Estimated by a model fitted to DFT

## magnesium germanium arsenide (001) with a Ru2B3(10-11) overlayer
ML-estimated r²SCAN+rVV10 results
remark: this method failed a lab check: work of separation
work of separation: 2.26 J m-2

## Ba4Ta2O9(0001) with a lithium iodide (110) overlayer
ML-estimated r²SCAN+rVV10 results
work of separation: 0.28 J m-2